ML-r2SCAN+rVV10 gives melt-quenched amorphous Ti-Sn-Ge-O (cation ratio Ti:Sn:Ge = 54:27:19) (remark: a learned potential made the glass) a Young modulus of 109 GPa.
ML-r2SCAN+rVV10 predicts that bilayer ThAgAs2Se6 (remark: this method failed a lab check) has a work of separation W_sep of 0.297 J/m².
ML-r²SCAN gives the (01-12) PdNa6Si2 surface (R-3m) a specific surface energy of 0.33 J/m².
ML-r2SCAN+rVV10 predicts that Be3Co4Ge (P4/mmm) has an estimated band gap Eg of 0.00 eV.